These calculated values have been blurred a little, so none is exact.

Turning to the YFeO₃(100)/cubic C(100) heterojunction, the approximate r²SCAN+rVV10 with HSE06 band edges CBO (YFeO₃ − C) amounts to -3.1 eV.
The approximate r²SCAN+rVV10 with HSE06 band edges data give the CBO (AlGa₃N₄ − XeIF₇) for the AlGa₃N₄(010) [wurtzite (11-20)]/XeIF₇(001) heterojunction as about 2.39 eV.
When Cmm2 V2MoO8(010) on P21/m HfSe3(001) is treated with approximate r²SCAN+rVV10 with HSE06 band edges, the CBO (V₂MoO₈ − HfSe₃) is about -1.1 eV.
What does approximate r²SCAN+rVV10 with HSE06 band edges give for the CBO (AlP − Sb₂Se₃) of the AlP(100)/Sb₂Se₃(100) heterojunction? 1.06 eV.
The approximate r²SCAN+rVV10 with HSE06 band edges functional places the CBO (InP − ZrO₂) for the InP(110)/cubic ZrO₂(110) heterojunction at -1.3 eV.
For reference, the approximate r²SCAN+rVV10 with HSE06 band edges CBO (CuInSe₂ − LiI) for the CuInSe₂(110)/LiI(110) heterojunction is -3.06 eV.
Density functional theory with approximate r²SCAN+rVV10 with HSE06 band edges puts the CBO (Gd₃BiO₃ − BaTe₂) for the Gd₃BiO₃(20-1)/BaTe₂(101) heterojunction (remark: 4f levels left out) at 0.13 eV.
At the approximate r²SCAN+rVV10 with HSE06 band edges level, the CBO (Li₂Se − CaCN₂) for the Li₂Se(111)/CaCN₂(01-12) heterojunction is about -0.4 eV.
The short answer is that the approximate r²SCAN+rVV10 with HSE06 band edges CBO (AlGa₃N₄ − CaSb₂O₆) for Cm AlGa3N4(010) [wurtzite (11-20)] on P-31m CaSb2O6(10-12) is 1.76 eV.
The approximate r²SCAN+rVV10 with HSE06 band edges prediction for the CBO (HfS₂ − SnSb₂Te₄) of P-3m1 HfS2(0001) on R-3m SnSb2Te4(0001) is about -0.68 eV.
The approximate r²SCAN+rVV10 with HSE06 band edges result for the CBO (MoS₂ − ZnTe) of R3m MoS2(0001) on F-43m ZnTe(111)B is about -1.70 eV.
The approximate r²SCAN+rVV10 with HSE06 band edges result for the CBO (Sn₂S₃ − Ca₂PI) of Pnma Sn2S3(001) on R-3m Ca2PI(0001) is -1.51 eV.
For the CBO (FeSi − AlP) of the FeSi(110)/AlP(110) heterojunction, approximate r²SCAN+rVV10 with HSE06 band edges yields 0.37 eV.
The approximate r²SCAN+rVV10 with HSE06 band edges number for the CBO (SrMg₂As₂ − BN) of P-3m1 SrMg2As2(10-11) on F-43m BN(110) is about -0.4 eV.
Within approximate r²SCAN+rVV10 with HSE06 band edges, the CBO (ZnS − AlNbO₄) for the hexagonal ZnS(10-10) [4H polytype]/AlNbO₄(001) heterojunction comes to about 0.66 eV.
